ML-r²SCAN predicts that the (101) surface of SrW4Re2Se8 (P-1) has a specific surface energy of 0.47 J m-2.